About these data: all values are estimated by a machine-learned model of the named method and are neither calculated nor measured. Some random noise has been added.

The ML-r2SCAN meta-GGA segregation energy per dopant atom for the Ge_Si substitutional defect at the interface between YIn3 and Si(001) (remark: an idealized interface) is about -0.6 eV.
System: one Be atom in place of a host Si atom at the Si(110) face beneath a layer of GdSi2 (ThSi2 type) (remark: an idealized interface); functional: ML-r2SCAN meta-GGA; interfacial segregation energy (energy at the preferred interface site, taking the semiconductor interior as zero): about -2.0 eV.
ML-HSE06 hybrid DFT | interstitial Ru next to interstitial S in diamond cubic Si (Fd-3m) | complex binding energy (neutral pair from neutral constituents, positive means attraction) | about 0.3 eV
System: the Pt(001)/IrO2(110) boundary decorated with 0.62 ML of N (remark: not checked against measurements); functional: ML-r2SCAN meta-GGA; relaxed work of separation: 0.7 J/m^2.
Our ML-r2SCAN meta-GGA estimate of the interfacial dopant segregation energy for the vanadium interstitial sitting between the Rh2Sb film and the Si(110) surface (remark: an idealized interface) is about -2.5 eV.
[ML-HSE06 hybrid DFT] The binding energy of the complex (neutral defects, positive = bound) for a complex of interstitial nickel and a substitutional magnesium impurity at the lanthanum site in rhombohedral lanthanum aluminium oxide is 5.7 eV.
The table lists the ML-HSE06 hybrid DFT pair binding energy (neutral defects, energy released on pairing) for substitutional Sc on the Zn site paired with interstitial Sc (Sc_Zn–Sc_i) in zinc-blende ZnSe (F-43m, no. 216) as 0.8 eV.
For an overlayer of Nb(110) on NbO(110) with N impurities at 4.0e14 cm⁻² at the buried interface (remark: this method has passed no lab check, and failed one on pairs that react), the work of separation (relaxed separated slabs minus the joined interface, per unit area, with the impurity on its preferred side) expected from ML-r²SCAN+rVV10 is 3.74 J/m^2.
With the ML-r2SCAN meta-GGA functional, the segregation energy (dopant energy at the best interface site minus that inside the semiconductor) for the B interstitial at the interface that Ge(001) forms with LaSi2 (remark: an idealized interface) works out to -3.0 eV.
